These calculated values have been blurred a little, so none is exact

Mg at a site normally held by Al with Ca at a site normally held by Al as its nearest neighbour in α-Al2O3 was studied in approximate HSE06 (remark: the host may rearrange around Ca_Al–Mg_Al(+2)), where its binding energy (positive if they attract) (Fermi level at the valence band's top) equals 0.42 eV. Substitutional F on the O sublattice next to a vacancy on the Hf site in zircon-type HfSiO4 was studied in approximate HSE06 (remark: v_Hf(-4) may not be converged), where its binding energy of the complex formed via F_O(+1) + v_Hf(-4) → F_O–v_Hf(-3) equals 2.81 eV. Within approximate HSE06, P on Si's site next to interstitial F in 4H-SiC is found to have a charge-neutral pair binding energy of 3.33 eV. A complex of substitutional La on the Hf sublattice and Ta at a Hf site in polar orthorhombic HfO2 was studied in approximate HSE06 (remark: some electrons of La_Hf–Ta_Hf(-4) may be the host's own; La_Hf–Ta_Hf(-4) may not be converged; some electrons of Ta_Hf(-3) may be the host's own), where its binding energy for La_Hf(-1) + Ta_Hf(-3) → La_Hf–Ta_Hf(-4) equals 0.28 eV.